Estimates, from a fitted model

# ML-estimated longitudinal sound velocity v_L [km/s]; ML-estimated formation enthalpy [eV/atom]; ML-estimated Debye temperature [kelvin]; ML-estimated polycrystalline shear modulus [GPa]; ML-estimated bulk modulus [GPa]
Hf$_{3}$Bi$_{6}$Sb is 3.15, -0.35, 173, 31.0, 77
Nb$_{5}$In$_{3}$O$_{12}$ is 5.1, -2.43, 347, 43.4, 84
CeFe7O12 is 7.3, -2.01, 547, 74, 192
TaNi$_{0.94}$Sr$_{0.06}$Sb is 4.50, -0.33, 275, 61, 142
InTe$_{2}$Ag$_{0.17}$Cu$_{0.83}$ is 3.46, -0.32, 188, 18.6, 40.9
CrSbTe$_{3}$ is 2.96, -0.25, 178, 18.9, 34.7
EuLiAs is 3.97, -1.20, 272, 33.9, 42.7
ZrAlSb is 5.2, -0.68, 335, 55, 91
Ti$_{0.934}$Nb$_{0.1368}$P$_{0.0152}$N$_{0.914}$ is 9.3, -1.70, 769, 172, 276
Cd$_{2}$Ni$_{3}$As is 4.55, -0.21, 277, 45.0, 120
AgSn0.7Sb0.3Se2 is 3.23, -0.29, 173, 17.0, 51
AgH [Fm$\bar{3}$m] is 3.64, 0.19, 231, 19.1, 57
Cs$_{2}$BaI$_{4}$ is 2.20, -1.92, 111, 6.5, 12.4
Mg$_{1.94}$Zn$_{0.06}$Si$_{0.44}$Sn$_{0.55}$Bi$_{0.01}$ is 5.7, -0.24, 405, 37.6, 47.4
Zn$_{3}$Bi$_{2}$ is 2.87, -0.02, 158, 15.1, 46.4